Estimated by a model fitted to DFT

compound & method & remark & work of separation (WoS) [J/m^2] \\
\hline
Pm-3m YZn(100) on P-3m1 PtS2(0001) & ML-estimated r2SCAN+rVV10 & this method failed a lab check: work of separation & 2.99 \\
tetragonal Gd2BiO2(001) on orthorhombic BaCeO3(010) & ML-estimated r2SCAN+rVV10 & this method failed a lab check: work of separation & 2.22 \\
hexagonal YB2(11-20) on tetragonal ZnSnP2(110) & ML-estimated r2SCAN+rVV10 & this method failed a lab check: work of separation & 2.31 \\
cubic Pd(100) on cubic RuAl(111) & ML-estimated r2SCAN+rVV10 & - & 4.44 \\